Estimated by a model fitted to DFT

zircon-type ZrSiO₄, diffusion of interstitial niobium, +5 charge state; surrogate r²SCAN; migration barrier 1.15 eV
alpha-quartz silica, lithium dopant on a silicon site paired with a fluorine dopant on an oxygen site; ML-HSE06 (remark: shallow levels aren't counted); charge-state transition level (0/1-) referenced to the VBM 2.52 eV
4H-silicon carbide (space group #186), chlorine dopant on a silicon site paired with carbon on the silicon site; ML-HSE06 (remark: shallow levels aren't counted); charge-state transition level (0/1-) referenced to the VBM 2.6 eV
B3 aluminum arsenide, interstitial potassium paired with a beryllium dopant on an aluminum site; ML-estimated HSE06; association energy for EF = Ev + Eg/2 (positive = bound) 0.54 eV
cubic Y2O3 (space group Ia-3), As on O's site next to S on O's site; ML-HSE06; association energy for (As_O-S_O)••••• from As_O••• + S_O•• (positive = bound) 0.73 eV
zinc-blende GaP (space group F-43m), vacancy of P next to interstitial K; ML-HSE06; association energy for p-type limit, EF = Ev (positive = bound) -0.05 eV
tetragonal germanium dioxide, missing oxygen atom paired with a tungsten dopant on a germanium site; ML-predicted HSE06; association energy for (W_Ge-V_O)• from W_Ge• + V_O× (positive = bound) 1.19 eV
ordered Hf₀.₅Zr₀.₅O₂ (space group #7), lithium dopant on a hafnium site paired with an aluminum dopant on a zirconium site, ordered alloy phase; ML-predicted HSE06; association energy for (Al_Zr-Li_Hf)′ from Al_Zr′ + Li_Hf× (positive = bound) 0.98 eV
TiN (space group Fm-3m), Sb migration by the vacancy mechanism, rock-salt, on N's site, paired with a vacancy of N; estimated r²SCAN; migration barrier 3.95 eV
β-silicon nitride (space group #176), interstitial oxygen paired with a beryllium dopant on a silicon site; ML-predicted HSE06 (remark: shallow levels aren't counted); charge-state transition level (1+/0) referenced to the VBM 0.21 eV
h-boron nitride (space group #194), interstitial beryllium paired with a bromine dopant on a nitrogen site; ML-predicted HSE06; association energy for neutral defects (positive = bound) 0.7 eV
zinc-blende cadmium telluride (space group #216), interstitial vanadium paired with a carbon dopant on a cadmium site; ML-estimated HSE06; association energy for EF = Ev + Eg/2 (positive = bound) 0.59 eV